Estimates, from a fitted model

Each compound, then its ML-estimated band gap [electronvolts]
Mn0.91Cu0.09O2, 1.22
Ca3Cd7SnP8, 1.39
In0.8Ga0.2P, 1.62
Ca3Ta2Se9, 1.17
La2Co2S2O3, 1.49
MgHgSi2P4, 2.08
NaH0.96Cl0.04, 5.58
Al2GeO4(OH)2, 6.41
Cs2SnCl5.76Br0.24, 4.42
Sn0.5Te0.35Pb0.5Se0.65, 0.16
MgBi2Se4, 0.59
LiBr0.59I0.41 (P63mc, #186), 5.99
Cd0.96Hg0.04Br2, 4.43
KSiN, 3.09
Al0.24Ga0.76N, 3.91
Mg3Mo2O9, 4.13
Mo0.12W0.88S2, 2.09
CsTb9Hg4Se18, 1.51
VRuO4, 0.46
CsNbS2O7, 3.80
SeAs2 (Pa-3), 1.11
K2Rb2MoWS8, 2.25
Rb2HgBr5.92I0.08, 2.38
SnBiTe3, 0.17